Properties predicted by machine learning for possibly hypothetical materials (not first-principles results).

compound, space group, system, method, remark, result
"largely disordered Zn3Os/amorphous HfSiO4 interface, interfacial oxygen 4.5 nm⁻²", -, -, ML-r2SCAN, a learned potential made the glass; this method failed a lab check, eWF 4.86 eV
CoCeBiH, P4/nmm, -, ML-HSE06, -, predicted band-gap energy 0.00 eV
monolayer ZrNCl on Ga(010), -, -, ML-r²SCAN+rVV10, -, unrelaxed work of separation W_sep 0.19 J/m^2
Ni6SiB, Pmc21, "one boron and one silicon atom with their lattice sites swapped, charge: 0", ML-r2SCAN, -, energy required to interchange two atoms on nearby lattice sites 1.28 eV
CsSb2S4, P-1, -, ML-r2SCAN, -, "isotropic average of the lattice thermal conductivity tensor at 300 K without isotopic disorder (phonon Boltzmann equation, r2SCAN meta-GGA) 0.82 W m-1 K-1"
In2ON, I41/amd, (100) facet, ML-PBEsol, -, specific surface energy 0.57 J/m^2
Ti2Zn5Pd5, Fd-3m, -, ML-r2SCAN, -, incompressibility 150 GPa
"Nb5Te4 on Si(111), with segregated Ag", -, -, ML-r2SCAN, -, specific interfacial energy 0.70 J/m^2
MgPd5Cu2, I4/mmm, -, ML-r2SCAN, -, shear modulus 49 GPa
Nb6Ga3N2, P-31m, "neutral nitrogen vacancy, N-rich", ML-r2SCAN, -, defect formation energy 3.05 eV
β-Al0.75In0.25GaO3/β-Al1.25Ga0.75O3 on β-Al1.25In0.25Ga0.5O3(001), -, -, an ML model of a dielectric-dependent hybrid+SOC, this method failed a lab check, valence band offset of the first layer with respect to the second layer 0.20 eV
CuSiO3, Pmma, -, ML-r²SCAN+rVV10, -, m_h* 6.3 m0
film of orthorhombic Ag2SO4(001) on tetragonal BaTiO3(110), -, -, ML-r²SCAN+rVV10, this method failed a lab check, work of interfacial separation 1.23 J/m^2
Ru(0001) on CaF2(110) (fluorite structure), -, -, ML-r²SCAN+rVV10 with HSE06 band edges, -, E_c − E_F at the interface 4.32 eV
Sc4AuGa3, P4/mmm, -, ML-r²SCAN+rVV10, -, heat of formation -0.71 eV atom⁻¹
KNbSe2, R-3m, -, ML-HSE06, -, predicted band-gap energy 0.42 eV